Properties predicted by machine learning for possibly hypothetical materials.

Within ML-r2SCAN, In$_{2}$Ga$_{2}$Cu$_{2}$BiSbSe$_{4}$(1 0 0) surface [#2] is found to have a workfunction of 4.6 eV.

A (3 0 1) slab of zirconium phosphide ZrP$_{2}$ [#140] was studied in ML-r2SCAN+rVV10, where its workfunction equals 4.4 eV.

Within ML-r2SCAN, a (1 2 2) slab of cobalt magnesium telluride Co$_{9}$Mg$_{8}$Te$_{2}$ [#2] is found to have a workfunction of 3.7 eV.

The (11-3) surface of PtRh3Au2 [C2/m] was studied in ML-r2SCAN, where its workfunction equals 5.3 eV.